Estimated by a model fitted to DFT

ML-r2SCAN gives Cd_In + V_In complex in charge state -4 in In2O3 (bixbyite) a long-range migration barrier of 2.12 eV.
estimated HSE06 predicts that a nearest-neighbor pair of a K atom at an interstitial site and a Cl_O substitution in monoclinic ZrO2 has a fixed-charge binding energy (q = +2) of 0.01 eV.
estimated HSE06 gives Ca on Ga's site next to Ti on Ga's site in wurtzite GaN a binding energy (attraction positive) for Ca_Ga(-1) + Ti_Ga(+1) → Ca_Ga–Ti_Ga(0) of 0.73 eV.
surrogate HSE06 gives Ga on N's site next to N on Al's site in 2H-AlN a binding energy (positive if they attract) (between neutral defects) of 4.58 eV.
estimated HSE06 predicts that substitutional As on the Sn site adjacent to W at a site normally held by Sn in alpha-SnO (P4/nmm) has a complex binding energy with E_F at the valence band's top of -0.22 eV.
surrogate HSE06 predicts that the As-on-O substitution directly beside one Sr atom in place of a host Ge atom in alpha-quartz GeO2 (remark: shallow levels aren't counted) has a thermodynamic -1/-2 level above the valence band of 4.66 eV.
ML-predicted HSE06 predicts that Mg on Hf's site next to Mn on Hf's site in monoclinic HfO2 has a binding energy with pair and constituents neutral of 0.74 eV.
ML-predicted HSE06 gives Mn on the Zn sublattice immediately neighbouring an interstitial Cr atom in wurtzite ZnO (P63mc) a binding energy (positive if they attract) (Mn_Zn(0) + Cr_i(+1) → Mn_Zn–Cr_i(+1)) of 0.69 eV.
ML-estimated HSE06 gives interstitial H beside Ga in place of one In atom in zinc-blende InP (F-43m) a neutral binding energy of 0.24 eV.
surrogate HSE06 predicts that a nearest-neighbor pair of a Be atom at an interstitial site and Cl on the O site in anatase (TiO2) (remark: shallow levels aren't counted) has a transition level above valence band (+5/+3) of 0.96 eV.
ML-estimated HSE06 predicts that interstitial C beside a Ca_Ga substitution in β-Ga2O3 (C2/m) (remark: shallow levels aren't counted) has a 0/-1 level, VBM-referenced of 3.64 eV.
estimated HSE06 gives a single Nb atom replacing Ce directly beside Fe at an interstitial site in fluorite CeO2 a charge-conserving binding energy for Nb_Ce(0) + Fe_i(0) → Nb_Ce–Fe_i(0) of 0.81 eV.